Surrogate-model predictions

Fddd TiSi2(111)/P63/m Ti3Se4(10-10) interface
functional: ML-estimated r2SCAN+rVV10
interface separation energy: 1.5 J/m²

Tl(0001) bonded to Si-terminated W5Si3-structured Mo5Si3(110)
functional: ML-estimated r2SCAN+rVV10
remark: this method has passed no lab check, and failed one on pairs that react
work of interfacial separation per unit area: 1.2 J/m²

Pnma PdGe(011)/P-3m1 BaMg2Sb2(10-11) interface
functional: ML-estimated r2SCAN+rVV10
remark: this method failed a lab check: work of separation
interface separation energy: 1 J/m²

Ti(0001) bonded to FeB-structured TiSi(001)
functional: ML-estimated r2SCAN+rVV10
remark: this method has passed no lab check, and failed one on pairs that react
work of interfacial separation per unit area: 4.2 J/m²

P4/mmm FeNi(001)/Pnma Nb2C(100) interface
functional: ML-estimated r2SCAN+rVV10
interface separation energy: 3.6 J/m²

P4/mmm MnIr(110) on P63/mcm Zr5Si3(10-10)
functional: ML-estimated r2SCAN+rVV10
interface separation energy: 4.2 J/m²

4H SiC(11-20)/R-3c Fe2O3(01-12) interface
functional: ML-estimated r2SCAN+rVV10
interface separation energy: 3.5 J/m²

I41/amd Mo2N(001)/P4/mmm BaNb4O6(001) interface
functional: ML-estimated r2SCAN+rVV10
interface separation energy: 3 J/m²

NiAl(110) on Sn-ended SrSnO3(010) (orthorhombic perovskite structure)
functional: ML-estimated r2SCAN+rVV10
remark: this method failed a lab check: a work of adhesion's change between two substrates
work of interfacial separation per unit area: 2 J/m²

P63/mmc CaIn2P2(0001) on Immm K2PtS2(011)
functional: ML-estimated r2SCAN+rVV10
interface separation energy: 0.7 J/m²

Ca(001) on NaF(001) (rock salt structure)
functional: ML-estimated r2SCAN+rVV10
remark: this method failed a lab check: a work of adhesion's change between two substrates
work of interfacial separation per unit area: 0.4 J/m²

I4/mmm In(101)/Pnma LaRhO3(110) interface
functional: ML-estimated r2SCAN+rVV10
remark: this method failed a lab check: work of separation
interface separation energy: 2.2 J/m²

AgMg(110) on MgF2(110) (rutile structure)
functional: ML-estimated r2SCAN+rVV10
remark: this method failed a lab check: a work of adhesion's change between two substrates
work of interfacial separation per unit area: 0.6 J/m²

C2221 Y3TaO7(110)/Cmc21 Rb2S3(110) interface
functional: ML-estimated r2SCAN+rVV10
interface separation energy: 0.9 J/m²

Pnnm Pd2B(010)/I4/mcm Nb5Si3(110) interface
functional: ML-estimated r2SCAN+rVV10
interface separation energy: 3.8 J/m²

Cmc21 Ag2GeS3(100)/F-43m HoNiSb(110) interface
functional: ML-estimated r2SCAN+rVV10
interface separation energy: 1.4 J/m²